# Estimates from a network trained on simulations for known or invented materials (not calculations)

ML-HSE06 run on rhombohedral Sb4Se5S in R3m finished: estimated band gap = 0.5 eV
ML-r²SCAN+rVV10 run on monoclinic InSbSe3 in C2/m finished: enthalpy of formation = -0.4 eV atom⁻¹
ML-r²SCAN+rVV10 run on amorphous tin aluminum hafnium zirconium oxide (Sn0.67Al0.22Hf0.07Zr0.04O1.89) (remark: a learned potential made the glass) finished: E = 140 GPa
ML-r²SCAN with hybrid band edges run on Ge7Sn/a-Si0.6Hf0.4O2 interface (remark: a learned potential made the glass; this method failed a lab check) finished: conduction-band offset ΔEc (Si0.6Hf0.4O2 relative to Ge7Sn) = 4.0 eV
ML-HSE06 run on cubic In3AlP4 in P-43m finished: estimated band gap = 2.1 eV
an ML model of a dielectric-dependent hybrid with spin–orbit coupling run on PbZr0.25Ti0.75O3/CaSnO3 on LSAT(001) (remark: this method failed a lab check) finished: conduction band step from PbZr0.25Ti0.75O3 to CaSnO3 = 1.1 eV
ML-r²SCAN+rVV10 with HSE06 band edges run on PtAs2 (100) on GaAs (110) finished: valence band step from GaAs to PtAs2 = 0.0 eV
ML-HSE06 run on orthorhombic Rb2LiAsO4 in Cmc21 finished: electronic dielectric constant = 2.5